Properties predicted by machine learning for known or invented materials:

[ML-DFT (r2SCAN)] (21-30)-oriented Ge3RhZr5 surface in P63/mcm: workfunction = 4.11 eV
[ML-r2SCAN with hybrid band edges] amorphous Si1O1.22N0.52 on GaN (remark: a learned potential made the glass; this method failed a lab check): conduction band offset (barrier for electrons) = 3.37 eV
[ML-r2SCAN with HSE06 band edges] HfMg2O4 in C2/m, N at the O position (N_O) (remark: further charges may be stable): acceptor level (0/−) above E_v = 2.32 eV
[ML-r2SCAN+rVV10] Si0.53Ge0.47 glass (remark: a learned potential made the glass): mass density = 4.38 g/cm^3
[ML-r2SCAN+rVV10] cubic CdTe(110)/tetragonal CaWO4(101) (remark: this method failed a lab check): separation work = 0.35 J/m2
[ML-r2SCAN with HSE06's shift] B0.46Ti0.36Ge0.18O1.77 glass (remark: a learned potential made the glass; this method failed a lab check): predicted optical band gap E_g from the Tauc plot = 4.49 eV
[ML-PBEsol+U] SrCuO2 in Cmcm: low-frequency dielectric constant = 13.3
[ML-DFT (r2SCAN)] Fe3Al2 in R-3m (remark: without LO-TO splitting): highest-frequency Γ mode without LO–TO splitting = 370 cm⁻¹
[ML-DFT (r2SCAN)] ScPd2Ga on Ge(110): interface energy = 0.48 J/m2
[ML-DFT (r2SCAN)] (001)-oriented Ba8Be8Ga4NiPd3 surface in Cm: surface energy = 0.28 J/m2
[ML-r2SCAN with HSE06 band edges] V5Si3/BP(001) stack (remark: this method failed a lab check): n-type Schottky barrier height = 1.10 eV
[ML-DFT (r2SCAN)] largely disordered Zr3Ni/a-HfO2 (remark: a learned potential made the glass): unrelaxed work of separation = 3.86 J/m2
[ML-r2SCAN+rVV10 with HSE06 band edges] R-3m NaHF2(01-12) on Fd-3m Si(110): VBO (film relative to the substrate) = -6.26 eV
[ML-DFT (r2SCAN)] Ir3O8Sr2 in C2/m, neutral missing O atom (V_O), oxygen-rich environment: formation enthalpy = 3.11 eV
[ML-DFT (r2SCAN)] K6Ir2O7 in P21/c: average electron effective mass = 23.5 m_0
[ML-DFT (r2SCAN)] Au3TiZn in C2/m: ω_p = 3.26 eV